# Estimates from a network trained on simulations for real and hypothetical materials (not calculations)

Crystal, Space group, Case, Method, Ionization energy [eV]
monoclinic Ca3Mn4Ge3F29(11-2) surface, "C2/c, monoclinic", -, ML-r²SCAN, 7.32
rhombohedral Be2Al3As3Te2(0001) surface, "R3m, rhombohedral", -, ML-r²SCAN+rVV10, 5.28
orthorhombic SrZnCl2F2(010) surface, "Cmc21, orthorhombic", -, ML-r²SCAN, 7.79
tetragonal Li2HgZnI4(101) surface, "I-42m, tetragonal", -, ML-r²SCAN, 6.04
Ce3SnO8, Pm-3m, (110) surface, ML-r²SCAN, 6.25
SiGeAs2, I-42d, (103) surface, ML-r²SCAN+rVV10, 5.01
Cs3Cd2F7, I4/mmm, (112) surface, ML-r²SCAN, 6.34
GdAlSiO5, Pnma, (010) surface, ML-r²SCAN, 6.76
Na4Sn3SrP4, P3m1, (11-20) surface, ML-r²SCAN+rVV10, 3.61
Na8Al6RhReF32, P-1, (201) surface, ML-r²SCAN, 5.10
tetragonal YScV2O8(112) surface, "I-4m2, tetragonal", -, ML-r²SCAN, 7.51
Y2Zn2Cu2Ge3Sb2Te12, P-1, (100) surface, ML-r²SCAN, 4.95